amorphous B66Si25Hf9 oxide
functional: ML-r2SCAN
remark: a learned potential made the glass
static dielectric constant: 4.35

N in Ta at 550 K
functional: ML-r2SCAN
free energy of segregation to grain boundaries: -1.31 eV

amorphous TiSrOx (Ti:Sr = 65:35)
functional: ML-r²SCAN with HSE06's shift
remark: a learned potential made the glass; this method failed a lab check
predicted Tauc gap: 4.40 eV

CdInPS (R3m), Y on Cd's site, in the growth that favours it most
functional: ML-r²SCAN+rVV10 with HSE06 band edges
remark: further charges may be stable
formation energy with Fermi level in mid gap: 1.01 eV

two-layer Ta2CS2
functional: ML-r²SCAN+rVV10
remark: this method failed a lab check
work of separation: 0.385 J/m²

amorphous Cu37Zr53Co10
functional: ML-r2SCAN
remark: a learned potential made the glass
density: 7.40 g/cm³

Ag1 P6 Pd2 Sb2 Si3 (I-42m), (312) facet
functional: ML-PBEsol
surface energy: 0.92 J/m2

C4 Co3 Fe1 Lu4 (Pmmm)
functional: ML-r2SCAN
remark: without LO-TO splitting
highest zone-center phonon: 862 cm-1

As4 Si2 Sr3 (C2/c), vacant arsenic site (Va_As)
functional: ML-HSE06
remark: further charges may be stable
transition level above valence band (+1/0): 1.47 eV

Ba2 Bi2 O1 (Pccm), (010) facet
functional: ML-PBEsol
surface energy: 0.43 J/m2

VPt/Ga2AsP(110)
functional: ML-r²SCAN with HSE06 band edges
remark: this method failed a lab check
electron barrier: 1.04 eV

crystalline V3Zr on amorphous Al2O3 with 4.5 O/nm² between them
functional: ML-r2SCAN
remark: a learned potential made the glass; this method failed a lab check
effective work function: 3.55 eV

As2 K3 Lu1 O8 (P-3m1)
functional: ML-r2SCAN
static dielectric constant: 11.4

Mo1 Rh6 Sc1 (P4/mmm)
functional: ML-r2SCAN
shear modulus: 143 GPa

Ba5P2S7O3 (R-3m)
functional: ML-HSE06
electronic permittivity: 3.96

Au4 Cu9 Ni3 Sr8 (Fmmm)
functional: ML-r2SCAN
resistivity at 300 K: 18.4 μΩ cm